Mn18IrPd5Pt2Rh10 (P2/m) was studied in ML-r2SCAN, where its estimated band gap equals 0.00 eV.

amorphous Si0.74La0.26OxNy (N/(N+O) = 0.06) was studied in ML-r2SCAN (remark: a learned potential made the glass), where its per-atom formation energy equals -2.99 eV per atom.

the SrSnO3/BiScO3 heterojunction, strained to BiScO3 (001) was studied in an ML model of a dielectric-dependent hybrid+SOC (remark: this method failed a lab check), where its VBO (SrSnO3 relative to BiScO3) equals -1.44 eV.

the ThOs2P2 (001) surface (P4/nmm) was studied in ML-r2SCAN, where its E_surf equals 1.61 J m⁻².

Zn7GeN6 (C2/c) was studied in ML-r2SCAN, where its electronic dielectric permittivity εel (r2SCAN meta-GGA) equals 7.54.

Within ML-r2SCAN, an amorphous SiO2/HfO2 stack with an oxide layer whose cations are 50% aluminum and 50% polonium at a combined areal density of 10.9×10¹⁴ cm⁻² (remark: a learned potential made the glass; this method failed a lab check; the HfO2 is largely crystalline) is found to have a ΔVth of -0.600 V.

CaPdSeO6 (P312) was studied in ML-r2SCAN, where its average electron effective mass equals 2.69 m₀.

Within ML-r2SCAN+rVV10 with HSE06 band edges, ZnTe(100) [F-43m] grown on BP(111)B [F-43m] is found to have a VBO (ZnTe relative to BP) of -0.23 eV.